Crystal	Space group	Case	Functional	Remark	Result
Sn2NpO4	P21/c	-	ML-r2SCAN+rVV10	-	predicted band gap 0.95 eV
(20-1)-oriented Sn5Mg2Hg3Cu10S20 surface	C2	-	ML-DFT-r2SCAN	-	surface energy 0.47 J/m2
melt-quenched amorphous 61.1PbO·22.9Bi2O3·16Nb2O5	-	-	ML-DFT-r2SCAN	a learned potential made the glass	static dielectric constant 23.9
hexagonal TaSi2 (10-11) on top of rhombohedral TlSbTe2 (10-14)	-	-	ML-r2SCAN+rVV10 with HSE06 band edges	this method failed a lab check	electron barrier -0.03 eV
AlTaLi2	P4mm	-	ML-DFT-r2SCAN	-	predicted band gap 0.00 eV
InPt6Ni	P4/mmm	single Pt ↔ Ni site swap, charge: 0	ML-DFT-r2SCAN	-	energy to exchange two nearby atoms 0.02 eV
(Nb,Tl)O_x-inserted amorphous SiO2/HfO2 (inserted cations: 50% Nb, 50% Tl)	-	-	ML-DFT-r2SCAN	a learned potential made the glass; this method failed a lab check; the HfO2 is largely crystalline	threshold shift -0.640 V
MgAsSe3	C2/m	-	ML-r2SCAN+rVV10	without LO-TO splitting	highest zone-center phonon frequency 328 cm-1
amorphous Zr41N59	-	-	ML-DFT-r2SCAN	a learned potential made the glass	formation energy -1.76 eV/atom
NdAl3B4O12	C2/c	-	ML-DFT-r2SCAN	-	shear modulus 92 GPa
MnMgBi2O6	R3	-	ML-r2SCAN+U	-	bulk modulus 119 GPa
InNa3P2	Ibam	-	ML-r2SCAN and r2SCAN+rVV10	-	electronic permittivity 6.75
I4/mmm ZrH2(101) on P-4m2 AlGaAs2(112) [zincblende (110)]	-	-	ML-r2SCAN+rVV10 with HSE06 band edges	this method failed a lab check	electron barrier 0.71 eV
UCaTlCl6	P-31c	-	ML-r2SCAN+U+rVV10	without LO-TO splitting	highest zone-center phonon frequency 272 cm-1
NbLi7O6	P1	-	ML-DFT-r2SCAN	without LO-TO splitting	highest zone-center phonon frequency 757 cm-1
(11-1)-oriented clinopyroxene InNaGe2O6 surface	-	from the bulk band edges	ML-DFT-r2SCAN	-	ionization energy 7.50 eV
Si3O6Br	C2/m	Mo_{O} center	ML-DFT-HSE06	further charges may be stable	transition level above valence band (0/-1) 2.82 eV
Zn2PtCa	Cmcm	-	ML-DFT-r2SCAN	-	bulk modulus 68 GPa
Sc2O3	Ia-3	V_{Sc} center	ML-DFT-HSE06	further charges may be stable	transition level above valence band (0/-1) 1.37 eV
melt-quenched amorphous Si0.62Ti0.38O1.128N0.581	-	-	an ML model of a learned potential	-	density 3.14 g/cm³
Pt2Y	Fd-3m	neutral V_{Y} center, Y-rich	ML-DFT-r2SCAN	-	formation energy 2.44 eV
SnS5	P2/m	-	ML-DFT-PBEsol	-	bulk modulus 24.5 GPa
GaN/a-Ti0.6Zn0.4O1.6 interface	-	-	ML-r2SCAN with hybrid band edges	a learned potential made the glass; this method failed a lab check	electron barrier 0.93 eV
hexagonal Ti (0001) on top of orthorhombic PdSe2 (001)	-	-	ML-r2SCAN+rVV10 with HSE06 band edges	this method failed a lab check	electron barrier 0.35 eV